# Estimates from a network trained on simulations for known or invented materials (not simulated directly)

MoCu3Si8P12 in P1, (101) surface by ML-RPBE => adsorption energy of OH calculated with the RPBE functional -0.85 eV
YFe4Co2Si2Ni(211) in #55 by an ML model of the study of adsorption in HSE06 (starting from r²SCAN+rVV10's structures) => H adsorption energy (HSE06) -1.01 eV
Zr5Sn3O(11-20) in #193 by an ML model of the study of adsorption in HSE06 (starting from r²SCAN's structures) => H adsorption energy (HSE06) -1.14 eV
Pb3ZnNb2O9 in P-3m1, (01-12) surface by ML-r²SCAN => energy of fluorine adsorption with the regularized-restored SCAN (r²SCAN) functional 0.55 eV
IrPd12Rh3P16(10-10) in #164 by ML-RPBE => RPBE adsorption energy of H -0.28 eV
InMoO3(001) in #8 by ML-RPBE => RPBE adsorption energy of Cl -1.04 eV
HfTiSi(10-10) in #189 by an ML model of the study of adsorption in HSE06 (starting from r²SCAN's structures) => O adsorption energy (HSE06) -3.42 eV
DyIr3Y2(013) in #71 by an ML model of the study of adsorption in HSE06 (starting from r²SCAN's structures) => H adsorption energy (HSE06) -1.09 eV